1. a-Hf0.55Si0.22Ta0.14Zr0.09O2.07: ML-r²SCAN+rVV10 (remark: a learned potential made the glass) Young's modulus 115 GPa
2. Sc6Co3Si8Ni9Sn4 (space group P-4m2): ML-r2SCAN meta-GGA plasma energy 3.25 eV
3. SrGaAlSe4 (space group P4/nbm), Be on Al's site: ML-r²SCAN with HSE06 band edges (remark: further charges may be stable) (0/-1) thermodynamic transition level above the valence band edge 0.59 eV
4. Bi16Al31FeP16 (space group No. 5), Si_Bi, in the growth environment that most promotes this defect: ML-r²SCAN+rVV10 with HSE06 band edges (remark: further charges may be stable) defect formation energy at mid-gap 0.61 eV
5. Ta4O5 (space group I4/mmm): ML-r2SCAN meta-GGA predicted E_gap 0.00 eV
6. SrMn2Sb2 (space group P-3m1), (10-12) surface, from the bulk band edges: ML-r²SCAN+rVV10 valence band maximum below the vacuum level 3.95 eV
7. amorphous SiO2/HfO2 with a mixed-oxide dipole layer (75% C, 25% Tl): ML-r2SCAN meta-GGA (remark: a learned potential made the glass; this method failed a lab check; the HfO2 is largely crystalline) shift in threshold voltage -0.960 V
8. USc6O12 (space group No. 148): ML-r²SCAN, quasi-harmonic to first order average linear CTE at 300 K (r2SCAN) 7.6 ×10⁻⁶ K⁻¹
9. GaMnB (space group No. 51): ML-r2SCAN meta-GGA bulk modulus 122 GPa
10. amorphous La22In30S48: ML-r²SCAN+rVV10 (remark: a learned potential made the glass) gravimetric density 5.37 g/cm³
11. LaBe8Ge3BiAs6 (space group Pmmm): ML-r2SCAN meta-GGA predicted E_gap 0.00 eV
12. CaPb3F8 (space group No. 221): ML-r2SCAN meta-GGA effective hole mass 3.4 m_e
13. a-Te0.58Se0.28Ge0.14: ML-r²SCAN+rVV10 (remark: a learned potential made the glass) gravimetric density 5.15 g/cm³
14. Sr2GeSe4 (space group Ama2), Ir on Ge's site, in the growth that favours it most: ML-r²SCAN+rVV10 with HSE06 band edges (remark: further charges may be stable) defect formation energy at mid-gap 2.28 eV
15. O6H10N4 (space group No. 14): ML-HSE06 hybrid DFT predicted E_gap 5.07 eV
16. Mn2Si24Ni19Rh11 (space group No. 139): ML-r2SCAN meta-GGA ΔHf -0.59 eV/atom
17. CuH8C12BrN3 (space group No. 2): ML-r²SCAN+rVV10 effective hole mass 10.6 m_e
18. Ti (space group No. 194), isolated V solute atom: ML-r2SCAN meta-GGA E_sol relative to the pure solute element 0.46 eV
19. junction between Ga0.875Al0.125As and AlSb0.1875P0.8125 on GaAs(001): ML-HSE06 with spin–orbit coupling (remark: this method failed a lab check) ΔEv (Al0.125Ga0.875As relative to AlP0.8125Sb0.1875) 0.39 eV
20. Ir3Ti(110) (space group No. 221): ML-r2SCAN meta-GGA WF 4.54 eV
21. Si2H3N5O2 (space group No. 19): ML-r²SCAN+rVV10 predicted E_gap 5.45 eV
22. a-Se0.42Sb0.26Te0.17Hf0.15: ML-r²SCAN+rVV10 (remark: a learned potential made the glass) formation energy E_f -0.51 eV/atom
23. a-Si0.59Sc0.41O1.79: ML-r²SCAN+rVV10 (remark: a learned potential made the glass) Young's modulus 83 GPa
24. Tl6Ge6BSe11 (space group No. 164), neutral V_B, B-rich limit: ML-r2SCAN meta-GGA defect formation enthalpy ΔHf 0.68 eV
25. HfMgGd2O6 (space group No. 73): ML-r2SCAN meta-GGA (remark: without LO-TO splitting) maximum zone-center phonon frequency (no LO-TO splitting) 682 cm-1
26. a-Ta0.91Zr0.09O2.45: ML-r²SCAN+rVV10 (remark: a learned potential made the glass) gravimetric density 7.37 g/cm³
27. Pd3K2O4(001) (space group No. 70), from the bulk band edges: ML-r2SCAN meta-GGA valence band maximum below the vacuum level 2.13 eV
28. NiPdGe2 (space group Pmn21): ML-r2SCAN meta-GGA ΔHf -0.31 eV/atom
29. Sn3Ni2 (space group R-3m), (01-12) surface: ML-r2SCAN meta-GGA WF 4.40 eV
30. Rh8Fe5 (space group No. 125): ML-DFT-LDA shear modulus G 121 GPa
31. amorphous GaNdO3 on InAs: ML-r²SCAN with hybrid band edges (remark: a learned potential made the glass; this method failed a lab check; 4f levels left out) ΔEc (GaNdO3 relative to InAs) 2.60 eV
32. Pd(001) on top of GaN(10−10): ML-r²SCAN+rVV10 with HSE06 band edges electron barrier height 1.79 eV